Every entry in this file is a machine-learned estimate of what the listed functional would return, not a calculated or measured result. Some random noise has been added.

In this work, the total vacancy-dopant binding energy for a dopant-vacancy complex of composition AlBe2V in diamond cubic Si (Fd-3m) (remark: all defects neutral) at the estimated HSE06 level is about 4.66 eV.
Turning to an interface between La and SiGe(110) containing the Ta interstitial (remark: an idealized interface), the estimated r2SCAN energy of segregation (dopant at the optimal interface site minus dopant in the semiconductor) amounts to -2.5 eV.
Note that the estimated r2SCAN work of separation for Ag(111) bonded to ReB2(11-20) (rhenium diboride type) with Mg at a dose of 1.3e15 cm^-2 in between (remark: not checked against measurements) is about 1.97 J/m².
Property: relaxed film-substrate work of separation; system: In(101) in contact with Ni2Si(210) (Co2Si type) across an interface containing Al at an areal density of 10.5 nm^-2 (remark: not checked against measurements); estimated r2SCAN value: 1.0 J/m².
Turning to the P_Si–C_Ge center in zinc blende SiGe (an ordered alloy), the estimated HSE06 binding energy of the complex for neutral pair from neutral constituents (positive means attraction) amounts to about 0.1 eV.
The estimated HSE06 result for the binding energy Eb (neutral pair from neutral constituents, positive if bound) of the Re–Pt complex (Re_Ge–Pt_Ge) in Ge is 0.9 eV.
Using estimated r2SCAN+rVV10, we find that the work of separation for LaOBr(001) (matlockite type) covered first with S at a coverage of 0.88 ML and then with Cd(0001) (remark: this method failed a lab check: a work of adhesion's change between two substrates) is 0.2 J/m².
Q: What is the estimated r2SCAN dopant segregation energy (positive if the dopant prefers the semiconductor interior to every interface site) for an extra Sc atom between lattice sites at the boundary between Si(001) and a film of HfZn2 (relaxed from COD 7221109) (remark: an idealized interface)? A: -2.5 eV.
Applied to interstitial S next to interstitial S in zinc-blende SiGe (F-43m, an ordered alloy), estimated HSE06 gives the E_b for neutral pair from neutral constituents (isolated defects minus complex) as 1.0 eV.
If estimated r2SCAN is used for the Zr5Ge3/SiGe(110) heterointerface hosting N occupying one Si site (remark: an idealized interface), the resulting interfacial segregation energy (energy at the preferred interface site, taking the semiconductor interior as zero) is -4.46 eV.
Using estimated HSE06, we find that the interstitial detachment energy (cost of moving the added interstitial far from the cluster, all species neutral) for the defect in diamond cubic Si (Fd-3m) made by adding the Ru interstitial to a dopant-vacancy complex of composition Be4V is 2.7 eV.
